Estimated by a model fitted to DFT

{"formula": "Cu3Au-type HfIr3(111)/rhombohedral MgPdF6(0001) stack", "xc": "ML-r2SCAN+rVV10", "remark": "this method failed a lab check: work of separation", "work of separation [J m⁻²]": 3.8}
{"formula": "MgCu2-type ScNi2(110)/tetragonal MnPd(110) stack", "xc": "ML-r2SCAN+rVV10", "work of separation [J m⁻²]": 3.6}
{"formula": "AlB2-type ThNi2(0001)/hexagonal ZrNi3(0001) stack", "xc": "ML-r2SCAN+rVV10", "work of separation [J m⁻²]": 4.1}
{"formula": "fcc Cu(110)/monoclinic SrSiO3(10-1) stack", "xc": "ML-r2SCAN+rVV10", "remark": "this method failed a lab check: work of separation", "work of separation [J m⁻²]": 0.7}
{"formula": "MoSi2-type OsAl2(001)/cubic LiBr(100) stack", "xc": "ML-r2SCAN+rVV10", "work of separation [J m⁻²]": 0.3}
{"formula": "cubic CsCl(100)/trigonal TiS2(0001) stack", "xc": "ML-r2SCAN+rVV10", "work of separation [J m⁻²]": 0.2}
{"formula": "hexagonal Zr5Al3C(10-10)/orthorhombic HfSi2(021) stack", "xc": "ML-r2SCAN+rVV10", "work of separation [J m⁻²]": 3.1}
{"formula": "rhombohedral PdCoO2(0001)/cubic AuZn(100) stack", "xc": "ML-r2SCAN+rVV10", "work of separation [J m⁻²]": 4}
{"formula": "tetragonal CuAlSe2(110)/B3 BeTe(110) stack", "xc": "ML-r2SCAN+rVV10", "work of separation [J m⁻²]": 1.2}
{"formula": "orthorhombic YF3(111)/orthorhombic P(010) stack", "xc": "ML-r2SCAN+rVV10", "work of separation [J m⁻²]": 0.3}
{"formula": "Pnnm CuSe2(001) on R-3m Sr2NBr(10-11)", "xc": "ML-r2SCAN+rVV10", "remark": "this method failed a lab check: work of separation", "work of separation [J m⁻²]": 1.2}
{"formula": "Mo(110) on top of NaCl(001) (rock salt structure)", "xc": "ML-r2SCAN+rVV10", "remark": "this method failed a lab check: a work of adhesion's change between two substrates", "work of separation [J m⁻²]": 0.5}
{"formula": "trigonal SiO2(10-10)/layered perovskite Ca3Ti2O7(110) stack", "xc": "ML-r2SCAN+rVV10", "work of separation [J m⁻²]": 2.1}
{"formula": "rhombohedral CdCN2(01-12)/cubic TiNiSn(110) stack", "xc": "ML-r2SCAN+rVV10", "work of separation [J m⁻²]": 1.6}
{"formula": "cubic ZrRh3(100)/B2 NdHg(110) stack", "xc": "ML-r2SCAN+rVV10", "work of separation [J m⁻²]": 3.6}
{"formula": "tetragonal Ta3B2(100)/anti-ThCr2Si2-type Gd2BiO2(103) stack", "xc": "ML-r2SCAN+rVV10", "work of separation [J m⁻²]": 2.5}
{"formula": "cubic Mo3Si(100)/delafossite PtCoO2(0001) stack", "xc": "ML-r2SCAN+rVV10", "work of separation [J m⁻²]": 6.2}
{"formula": "rhombohedral Bi(0001)/rhombohedral NaTmS2(10-14) stack", "xc": "ML-r2SCAN+rVV10", "remark": "this method failed a lab check: work of separation", "work of separation [J m⁻²]": 0.4}
{"formula": "Rh(001) on top of Na2O(111) (antifluorite structure)", "xc": "ML-r2SCAN+rVV10", "remark": "this method failed a lab check: a work of adhesion's change between two substrates", "work of separation [J m⁻²]": 0.8}
{"formula": "P4/nmm CuMnAs(001) on R-3m RbSmSe2(10-14)", "xc": "ML-r2SCAN+rVV10", "remark": "this method failed a lab check: work of separation", "work of separation [J m⁻²]": 1}
{"formula": "monoclinic Al2O3(100)/orthorhombic Bi2TeO5(100) stack", "xc": "ML-r2SCAN+rVV10", "work of separation [J m⁻²]": 0.5}
{"formula": "cubic LaPt2(110)/mullite-type Bi2Al4O9(100) stack", "xc": "ML-r2SCAN+rVV10", "remark": "this method failed a lab check: work of separation", "work of separation [J m⁻²]": 1.7}
{"formula": "Na(110) on top of VN(110) (rock salt structure)", "xc": "ML-r2SCAN+rVV10", "remark": "this method has passed no lab check, and failed one on pairs that react", "work of separation [J m⁻²]": 1.5}
{"formula": "Fm-3m Au(110) on Pmn21 Cu3PSe4(110)", "xc": "ML-r2SCAN+rVV10", "remark": "this method failed a lab check: work of separation", "work of separation [J m⁻²]": 0.9}
{"formula": "Fm-3m Ir(111) on P63/mmc Os(10-11)", "xc": "ML-r2SCAN+rVV10", "work of separation [J m⁻²]": 6.5}
{"formula": "cubic Ba3SnO(110)/cubic Bi2Sn2O7(110) stack", "xc": "ML-r2SCAN+rVV10", "remark": "this method failed a lab check: work of separation", "work of separation [J m⁻²]": 1.2}
{"formula": "hexagonal close-packed Lu(10-11)/hexagonal VB2(10-12) stack", "xc": "ML-r2SCAN+rVV10", "work of separation [J m⁻²]": 4.6}
{"formula": "hexagonal InN(0001)B/orthorhombic KAuO2(011) stack", "xc": "ML-r2SCAN+rVV10", "work of separation [J m⁻²]": 0.8}
{"formula": "Fm-3m TiC(100) on Fm-3m LaTe(100)", "xc": "ML-r2SCAN+rVV10", "work of separation [J m⁻²]": 1.4}
{"formula": "hexagonal VP(10-10)/hexagonal SrTa4O11(10-12) stack", "xc": "ML-r2SCAN+rVV10", "remark": "this method failed a lab check: work of separation", "work of separation [J m⁻²]": 1}
{"formula": "Al3Sc(111) on top of B-ended ReB2(0001) (rhenium diboride structure)", "xc": "ML-r2SCAN+rVV10", "remark": "this method has passed no lab check, and failed one on pairs that react", "work of separation [J m⁻²]": 2.5}
{"formula": "Pm-3m LuMg(111) on Pm-3m TiIr3(111)", "xc": "ML-r2SCAN+rVV10", "work of separation [J m⁻²]": 4}